A fitted model's guesses for possibly hypothetical materials (not simulated directly)

We ran ML-r²SCAN with HSE06 band edges on c-BN(110) with a RhPb2 overlayer (remark: this method failed a lab check) and found that its electron barrier is 2.17 eV.
When N-terminated diamond(110) with a ScB12 overlayer is calculated with ML-r²SCAN with HSE06 band edges (remark: this method failed a lab check), the electron barrier is 2.52 eV.
We ran ML-r²SCAN with HSE06 band edges on ZnTe(001) with a Zr2Pd overlayer (remark: this method failed a lab check) and found that its electron barrier is 1.12 eV.
We ran ML-r²SCAN with HSE06 band edges on AlGaN2(0001) with a ScB12 overlayer (remark: this method failed a lab check) and found that its electron barrier is 1.60 eV.